Hf5TiN3 [C2/m] was studied in ML-r2SCAN, where its total DOS at the Fermi energy calculated with SOC equals 0.428 per eV per atom.
Within ML-r2SCAN, rhombohedral CoPt2Y4 [R-3m, No. 166] is found to have a total DOS at the Fermi energy calculated with SOC of 0.490 per eV per atom.